Surrogate-model predictions

| Formula | Theory | Remark | Result |
|---|---|---|---|
| Fm-3m LiI(100) on P63/mmc Sc2O2S(0001) | ML-predicted r2SCAN+rVV10 | - | work of interfacial separation 0.33 J/m^2 |
| Ce(001) on HfO2(001) (baddeleyite structure) | ML-predicted r2SCAN+rVV10 | this method failed a lab check: a work of adhesion's change between two substrates | work of separation (WoS) 2.09 J/m^2 |
| tetragonal MgH2(100)/orthorhombic InBr(010) | ML-predicted r2SCAN+rVV10 | - | work of interfacial separation 0.22 J/m^2 |
| tetragonal ZrSiO4(100)/rhombohedral CrI3(0001) | ML-predicted r2SCAN+rVV10 | - | work of interfacial separation 0.27 J/m^2 |
| orthorhombic Ru5Si3(100)/orthorhombic NiSi(111) | ML-predicted r2SCAN+rVV10 | - | work of interfacial separation 4.46 J/m^2 |
| Pm-3m ScPd3(110) on Fm-3m Cu(110) | ML-predicted r2SCAN+rVV10 | - | work of interfacial separation 3.3 J/m^2 |
| orthorhombic ZnO2H2(001)/cubic LiZnN(110) | ML-predicted r2SCAN+rVV10 | - | work of interfacial separation 1.73 J/m^2 |
| Imma Zn2SnO4(100) [spinel (110)] on Pnma LaYO3(001) | ML-predicted r2SCAN+rVV10 | - | work of interfacial separation 2.12 J/m^2 |
| Pm-3m K3OI(100) on F-43m BN(100) | ML-predicted r2SCAN+rVV10 | - | work of interfacial separation 3.12 J/m^2 |
| rhombohedral NaRhO2(0001)/monoclinic Ta2O5(110) | ML-predicted r2SCAN+rVV10 | - | work of interfacial separation 1.74 J/m^2 |
| cubic FeRh(110)/orthorhombic SiB3(010) | ML-predicted r2SCAN+rVV10 | this method failed a lab check: work of separation | work of interfacial separation 3.34 J/m^2 |
| cubic ScNi2(111)/cubic TiIr3(111) | ML-predicted r2SCAN+rVV10 | - | work of interfacial separation 4.89 J/m^2 |